| Crystal | Theory | Remark | Formation energy E_f [eV/atom] |
|---|---|---|---|
| amorphous Hf89Al11 oxide | ML-r2SCAN+rVV10 | a learned potential made the glass | -3.68 |
| melt-quenched amorphous 38In2O3–54SnO2–8La2O3 (mol%) | ML-r2SCAN+rVV10 | a learned potential made the glass | -1.98 |
| melt-quenched amorphous 37La2O3–63SrO (mol%) | ML-r2SCAN+rVV10 | a learned potential made the glass | -3.31 |
| melt-quenched amorphous Sb30P16Te54 | ML-r2SCAN+rVV10 | a learned potential made the glass | 0.05 |
| amorphous S55Pb25Nb20 oxide | ML-r2SCAN+rVV10 | a learned potential made the glass | -1.99 |
| amorphous Fe75Hf15C10 | ML-r2SCAN | a learned potential made the glass | 0.08 |
| a-Zr82W9Hf3Zn6 | ML-r2SCAN | a learned potential made the glass | 0.12 |
| amorphous Zn38Ti34Al28 oxide | ML-r2SCAN+rVV10 | a learned potential made the glass | -2.75 |
| melt-quenched amorphous 44La2O3–40SiO2–16Nb2O5 (mol%) | ML-r2SCAN+rVV10 | a learned potential made the glass | -3.43 |
| melt-quenched amorphous 60PbO–40SrO (mol%) | ML-r2SCAN+rVV10 | a learned potential made the glass | -1.84 |
| melt-quenched amorphous 34.8SiO2–33.7HfO2–12.4Al2O3–19.1ZnO (mol%) | ML-r2SCAN+rVV10 | a learned potential made the glass | -3.07 |
| amorphous As6Te69Se25 | ML-r2SCAN+rVV10 | a learned potential made the glass | 0.11 |
| amorphous Ti52Ta21Ge19Cr8 oxide | ML-r2SCAN+rVV10 | a learned potential made the glass | -2.88 |
| melt-quenched amorphous Hf44As12Se44 | ML-r2SCAN+rVV10 | a learned potential made the glass | -1.19 |
| melt-quenched amorphous As15Ge23Se62 | ML-r2SCAN+rVV10 | a learned potential made the glass | -0.14 |
| a-In21Ga63Ag16 | ML-r2SCAN+rVV10 | a learned potential made the glass | 0.09 |